ML-r2SCAN meta-GGA predicts that Co64Nb19Zr17 amorphous alloy (remark: a learned potential made the glass) has a volumetric mass density of 8.41 g/cc.
ML-r2SCAN+rVV10 gives a-Si0.8B0.2O1.358N0.361 (remark: a learned potential made the glass) a volumetric mass density of 2.28 g/cc.
ML-r2SCAN+rVV10 predicts that amorphous Pt46Si28Mn26 oxide (remark: a learned potential made the glass) has a volumetric mass density of 5.22 g/cc.
ML-r2SCAN+rVV10 gives amorphous 63.9Ga2O3–19.7WO3–16.4ZnO (mol%) (remark: a learned potential made the glass) a volumetric mass density of 5.45 g/cc.
ML-r2SCAN+rVV10 predicts that amorphous Sb24Ge11Se65 (remark: a learned potential made the glass) has a volumetric mass density of 4.80 g/cc.
ML-r2SCAN+rVV10 predicts that amorphous B59As21Sn13Zn7 oxide (remark: a learned potential made the glass) has a volumetric mass density of 3.30 g/cc.
ML-r2SCAN+rVV10 predicts that amorphous 75HfO2–25MgO (mol%) (remark: a learned potential made the glass) has a volumetric mass density of 8.43 g/cc.
ML-r2SCAN meta-GGA predicts that Co83B11Ga6 amorphous alloy (remark: a learned potential made the glass) has a volumetric mass density of 8.58 g/cc.
ML-r2SCAN+rVV10 predicts that a-Bi0.65Zr0.29Hf0.06O1.391N0.19 (remark: a learned potential made the glass) has a volumetric mass density of 7.63 g/cc.
ML-r2SCAN meta-GGA gives Nb70Zr22Mo8 amorphous alloy (remark: a learned potential made the glass) a volumetric mass density of 7.92 g/cc.
ML-r2SCAN meta-GGA gives a-N66W26Al8 (remark: a learned potential made the glass) a volumetric mass density of 8.26 g/cc.
ML-r2SCAN+rVV10 gives amorphous 41.8Al2O3–32.6HfO2–25.5ZrO2 (mol%) (remark: a learned potential made the glass) a volumetric mass density of 5.41 g/cc.
ML-r2SCAN+rVV10 predicts that amorphous Si19Sb42Te21Se18 (remark: a learned potential made the glass) has a volumetric mass density of 5.00 g/cc.
ML-r2SCAN meta-GGA gives Ta59Co29P12 amorphous alloy (remark: a learned potential made the glass) a volumetric mass density of 14.11 g/cc.
ML-r2SCAN+rVV10 predicts that a-Si0.89Ti0.11O1.405N0.396 (remark: a learned potential made the glass) has a volumetric mass density of 2.58 g/cc.
ML-r2SCAN+rVV10 gives a-Ge53As6Te33Se8 (remark: a learned potential made the glass) a volumetric mass density of 5.35 g/cc.
ML-r2SCAN+rVV10 gives amorphous 48.3ZnO–20Ga2O3–17.9In2O3–13.8ZrO2 (mol%) (remark: a learned potential made the glass) a volumetric mass density of 5.82 g/cc.
ML-r2SCAN+rVV10 predicts that amorphous Si70Ta24Mg6 oxynitride with 56% N (remark: a learned potential made the glass) has a volumetric mass density of 4.65 g/cc.
ML-r2SCAN+rVV10 gives amorphous Ni63Sc37 oxide (remark: a learned potential made the glass) a volumetric mass density of 4.83 g/cc.
ML-r2SCAN+rVV10 predicts that a-Si0.66B0.34O1.286N0.363 (remark: a learned potential made the glass) has a volumetric mass density of 2.22 g/cc.
ML-r2SCAN+rVV10 predicts that a-Sb60Se32Ta8 (remark: a learned potential made the glass) has a volumetric mass density of 6.04 g/cc.
ML-r2SCAN meta-GGA gives Co67Ta21Al12 amorphous alloy (remark: a learned potential made the glass) a volumetric mass density of 10.68 g/cc.
ML-r2SCAN meta-GGA gives Fe78Hf15Co7 amorphous alloy (remark: a learned potential made the glass) a volumetric mass density of 9.35 g/cc.
ML-r2SCAN meta-GGA gives a-B60Si40 (remark: a learned potential made the glass) a volumetric mass density of 4.27 g/cc.
ML-r2SCAN+rVV10 gives amorphous 79ZnO–11ZrO2–10GeO2 (mol%) (remark: a learned potential made the glass) a volumetric mass density of 5.41 g/cc.
ML-r2SCAN+rVV10 predicts that amorphous Hf75Yb25 oxide (remark: a learned potential made the glass) has a volumetric mass density of 9.14 g/cc.
ML-r2SCAN meta-GGA gives amorphous Ni74P17B9 (remark: a learned potential made the glass) a volumetric mass density of 7.98 g/cc.
ML-r2SCAN+rVV10 gives amorphous 33.3Al2O3–48CaO–18.7HfO2 (mol%) (remark: a learned potential made the glass) a volumetric mass density of 4.01 g/cc.
ML-r2SCAN meta-GGA gives a-B75Zr16P9 (remark: a learned potential made the glass) a volumetric mass density of 5.13 g/cc.
ML-r2SCAN+rVV10 predicts that amorphous 60.9HfO2–21.3ZrO2–16.2TiO2–1.5Al2O3 (mol%) (remark: a learned potential made the glass) has a volumetric mass density of 7.69 g/cc.
ML-r2SCAN+rVV10 gives a-Ge49Sn11Se40 (remark: a learned potential made the glass) a volumetric mass density of 5.13 g/cc.
ML-r2SCAN+rVV10 predicts that a-Sb33Ga10Se37Te20 (remark: a learned potential made the glass) has a volumetric mass density of 5.36 g/cc.